Estimates from a network trained on simulations for real and hypothetical materials.

LiBa5RhN3F5 (Pnma)
functional: ML-r2SCAN with spin–orbit coupling
valence spin splitting coefficient α: 0.000 eV Å

triclinic C₁₁H₁₆N₂O₂SiW (P1̄, #2)
functional: ML-r2SCAN with spin–orbit coupling
valence spin splitting coefficient α: 0.000 eV Å

cubic rubidium nickel fluoride (Pm3̄m, #221)
functional: ML-r2SCAN with spin–orbit coupling
valence spin splitting coefficient α: 0.000 eV Å

ReO2F3 (Cmce)
functional: ML-r2SCAN with spin–orbit coupling
valence spin splitting coefficient α: 0.000 eV Å